Machine-learning estimates, not calculations

Calculations on the Fe_Si-N_O pair in ZrSiO4 (space group I41/amd) with surrogate HSE06 (remark: shallow levels aren't counted) yield a thermodynamic charge transition level (+3/+1) from the valence band of 1.44 eV.

Calculations on the Be_Hf-Sr_Hf complex in monoclinic HfO2 with estimated HSE06 (remark: shallow levels aren't counted) yield a 0/-1 transition level relative to the CBM (downward) of 4.37 eV.

Calculations on Fe at a site normally held by Al and the Ge_Al substitutional defect side by side in wurtzite AlN (space group P63mc) with estimated HSE06 yield a binding energy associated with Fe_Al(-1) + Ge_Al(+1) → Fe_Al–Ge_Al(0) of 0.62 eV.

With ML-predicted r2SCAN, we obtain for Na(B) diffusing via V(B) carrying total charge -1 in BAs (zinc-blende) a migration energy of 3.61 eV.